Task: estimate the ML-r²SCAN+rVV10 result for Na2GaBTe4 (I-4).
Answer: modulus of rigidity (G) 7.5 GPa

Q: What does ML-r²SCAN+U give for O4 Se1 W1 (Iba2)?
A: The CBM effective mass is 0.98 m0.

Q: What does ML-r²SCAN+rVV10 with HSE06 band edges give for Fm-3m NdS(100) on F-43m ZnTe(110) (remark: this method failed a lab check; 4f levels left out)?
A: The electron Schottky barrier is 0.91 eV.

Q: What does ML-r²SCAN, quasi-harmonic to first order give for Hf3 Pd3 Sb4 (I-43d)?
A: The mean linear thermal expansion coefficient at 300 K from r2SCAN is 11.6 10⁻⁶/K.